Estimates for ideal, clean interfaces

Fm-3m CoSi2(110) on R-3m NiBr2(0001) | surrogate r2SCAN+rVV10 (remark: this method failed a lab check: work of separation) | interfacial work of separation: 0.37 J/m²
Ni<sub>3</sub>P (110)/B<sub>6</sub>As (10-11) | surrogate r2SCAN+rVV10 (remark: this method failed a lab check: work of separation) | interfacial work of separation: 1.99 J/m²
P4/mmm BaNb4O6(001) on P6/mmm YCu5(0001) | surrogate r2SCAN+rVV10 | interfacial work of separation: 2.22 J/m²
Ta (110)/BAsO<sub>4</sub> (100) | surrogate r2SCAN+rVV10 (remark: this method failed a lab check: work of separation) | interfacial work of separation: 3.88 J/m²
bcc W (100)/W<sub>2</sub>B (211) | surrogate r2SCAN+rVV10 | interfacial work of separation: 5.88 J/m²
Ta<sub>2</sub>Ni (110)/TiGe<sub>2</sub> (010) | surrogate r2SCAN+rVV10 | interfacial work of separation: 4.44 J/m²
TiAl (101) deposited on 4H-type SiC (11−20) | surrogate r2SCAN+rVV10 (remark: this method failed its lab check) | interfacial work of separation: 3.57 J/m²
WC (10-10)/Hf<sub>2</sub>Si (001) | surrogate r2SCAN+rVV10 | interfacial work of separation: 5.54 J/m²
Co(0001) on B-ended TiB2(0001) (aluminium diboride structure) | surrogate r2SCAN+rVV10 (remark: this method has passed no lab check, and failed one on pairs that react) | interfacial work of separation: 5.17 J/m²
Pm-3m VIr3(110) on Ibam Ti6Ge5(010) | surrogate r2SCAN+rVV10 | interfacial work of separation: 5.37 J/m²
HoTe (100)/PaN (111) | surrogate r2SCAN+rVV10 | interfacial work of separation: 1.97 J/m²
Pm-3m Ti3AlC(111) on R-3 NiTiO3(0001) | surrogate r2SCAN+rVV10 (remark: this method failed a lab check: work of separation) | interfacial work of separation: 2.97 J/m²
R-3m Sb(0001) on I4/mcm Mo2B(101) | surrogate r2SCAN+rVV10 | interfacial work of separation: 2.47 J/m²
Al(111) on PtSi(111) (MnP structure) | surrogate r2SCAN+rVV10 (remark: this method has passed no lab check, and failed one on pairs that react) | interfacial work of separation: 2.51 J/m²
P6/mmm CoSn(0001) on P63mc BeO(0001)A | surrogate r2SCAN+rVV10 (remark: this method failed a lab check: work of separation) | interfacial work of separation: 2.51 J/m²
TmIn<sub>3</sub> (100)/LaCd (100) | surrogate r2SCAN+rVV10 | interfacial work of separation: 2.11 J/m²